Machine-learning estimates for materials that may not exist:

## cubic RuAl(100)/cubic ZrRu(100), coincidence cell 4
ML-r2SCAN+rVV10 results
remark: this method failed a lab check
W$_{sep}$: 6.24 J m⁻²

## amorphous magnesium-titanium-boron (51 at.% Mg, 25 at.% Ti and 24 at.% B)
ML-DFT-r2SCAN results
remark: a learned potential made the glass
mass density ρ$_m$: 2.65 g/cm^3

## YInO$_3$/LaScO$_3$ heterojunction, coherently strained to (001)-oriented KTaO$_3$
an ML model of a dielectric-dependent hybrid with spin–orbit coupling results
remark: this method failed a lab check
band offset VBM(YInO$_3$) − VBM(LaScO$_3$): 0.11 eV

## SrPd$_2$P$_2$ [No. 139]
ML-DFT-PBEsol results
resistivity ρ at 300 K: 21.0 μΩ·cm

## SrZrSi3O9 [P-6c2]
ML-DFT-r2SCAN results
static k value: 8.2

## AlMoO$_4$ [No. 12], Al and Mo on each other's sites, charge: 0
ML-DFT-r2SCAN results
defect formation energy E$_{form}$ of a closely spaced antisite pair: 1.38 eV

## In0.1875Ga0.8125As0.5625P0.4375/In0.3125Ga0.6875As on GaAs(001)
ML-HSE06 with spin–orbit coupling results
remark: this method failed a lab check
band offset CBM(In$_{0.3125}$Ga$_{0.6875}$As) − CBM(In$_{0.1875}$Ga$_{0.8125}$As$_{0.5625}$P$_{0.4375}$): -0.36 eV

## GaAs/In$_{0.125}$Al$_{0.875}$As$_{0.6875}$Sb$_{0.3125}$ heterojunction, coherently strained to (001)-oriented AlP$_{0.8125}$Sb$_{0.1875}$
ML-HSE06 with spin–orbit coupling results
remark: this method failed a lab check
band offset CBM(In$_{0.125}$Al$_{0.875}$As$_{0.6875}$Sb$_{0.3125}$) − CBM(GaAs): -0.11 eV

## Be$_{14}$H$_{32}$N$_6$ [No. 2]
ML-r2SCAN+rVV10 results
effective hole mass: 4.2 m_e

## Ca$_3$(PS$_4$)$_2$ [No. 14]
ML-DFT-HSE06 results
high-frequency dielectric constant: 4.33

## InAlTe$_3$ [No. 9], Bi$_{In}$ defect
ML-DFT-HSE06 results
remark: further charges may be stable
(0/-) level relative to the valence band maximum: 1.31 eV

## Na$_2$SbO$_3$F [No. 15], Cl$_{O}$ defect
ML-DFT-HSE06 results
remark: further charges may be stable
(+/0) level relative to the valence band maximum: 3.52 eV

## Sc$_2$Zn$_5$Sn [No. 63], (0 4 1) surface plane
ML-RPBE results
workfunction: 3.90 eV

## W(110)/InTaO$_4$(−111) interface
ML-r2SCAN+rVV10 with HSE06 band edges results
barrier height Φ$_{Bn}$: 1.62 eV

## dolomite-type MgSn(BO$_3$)$_2$
ML-HSE06+D3 results
estimated band gap E$_g$: 5.96 eV

## C$_{40}$H$_{34}$N$_4$ [No. 2]
ML-r2SCAN+rVV10 results
average electron effective mass: 4.8 m_e

## RhPb on AlGaAs2(110)
ML-DFT-r2SCAN results
energy per unit interface area: 0.53 J m⁻²

## Tl4WO5 [P4/n]
ML-DFT-r2SCAN results
modulus of elasticity in shear: 11.0 GPa

## YSb$_2$ [No. 63]
ML-r2SCAN+rVV10, from the Fermi surface results
mean plasma frequency: 4.83 eV

## InCrBr$_2$F [No. 123]
ML-r2SCAN+U results
estimated band gap E$_g$: 0.06 eV

## ErNbO₂ [P6₃/mmc], neutral Vac_O, O-rich chemical potentials
ML-DFT-r2SCAN results
energy of formation: 6.27 eV

## Ta3Rh on amorphous Al2O3 with 7 O/nm² between them
ML-DFT-r2SCAN results
remark: a learned potential made the glass; this method failed a lab check
gate electrode EWF: 4.37 eV

## hexagonal La(0001)/rhombohedral Ba$_3$As$_2$O$_8$(0001)
ML-r2SCAN+rVV10 results
remark: this method failed a lab check
W$_{sep}$: 0.72 J m⁻²

## Sr2La6MoRhO17 [P1], Cu on Mo's site, in the growth that favours it most
ML-r2SCAN with HSE06 band edges results
remark: further charges may be stable
ΔH$_f$ (E$_F$ = E$_{VBM}$ + E$_g$/2): 2.59 eV